KSbB₂O₆ (Cc)
functional: ML-r2SCAN
effective e33 along the optimum direction: 0.25 C/m²

Pd₇Zn₅ (C2/m)
functional: ML-r2SCAN
interband contribution to ε2 at 3 eV: 9.2

C₇H₆N₄Sn (C2/c)
functional: ML-r2SCAN+rVV10 and r2SCAN
highest polar LO phonon frequency: 3208 cm-1

K₂ReCl₉ (P-62m)
functional: ML-r2SCAN
ab-plane effective electron mass: 3.9 m_0